Surrogate-model predictions

With estimated HSE06, we obtain for S on N's site next to interstitial F in Si2N2O (Cmc21) a binding energy (positive if they attract) (S_N(-1) + F_i(-1) → S_N–F_i(-2)) of 1.11 eV. Calculations on a nearest-neighbor K<sub>Al</sub>–Mg<sub>Al</sub> pair in aluminum nitride with ML-estimated HSE06 yield a binding energy (positive if they attract) (between neutral defects) of 0.85 eV. With surrogate HSE06, we obtain for a nearest-neighbor Cl<sub>As</sub>–Cl<sub>i</sub> pair in aluminum arsenide a binding energy (positive if they attract) (Cl_As(0) + Cl_i(-1) → Cl_As–Cl_i(-1)) of 1.08 eV. Calculations on a nearest-neighbor Ga<sub>B</sub>–O<sub>N</sub> pair in hexagonal boron nitride with ML-predicted HSE06 yield a binding energy (positive if they attract) (Ga_B(-1) + O_N(0) → Ga_B–O_N(-1)) of 3.86 eV. With estimated HSE06, we obtain for a nearest-neighbor Ba<sub>Ga</sub>–La<sub>Ga</sub> pair in gallium arsenide a binding energy (positive if they attract) (between neutral defects) of 0.14 eV. With ML-HSE06, we obtain for a nearest-neighbor P<sub>O</sub>–Ga<sub>i</sub> pair in monoclinic gallium oxide a binding energy (positive if they attract) (P_O(+1) + Ga_i(+3) → P_O–Ga_i(+4)) of -0.31 eV. Calculations on a nearest-neighbor Li<sub>C</sub>–Sn<sub>C</sub> pair in diamond (carbon) with ML-predicted HSE06 yield a binding energy (positive if they attract) (Fermi level at mid-gap) of 5.72 eV. Calculations on a nearest-neighbor P<sub>C</sub>–v<sub>Si</sub> pair in 4H-silicon carbide with estimated HSE06 yield a binding energy (positive if they attract) (P_C(+1) + v_Si(-1) → P_C–v_Si(0)) of 2.44 eV.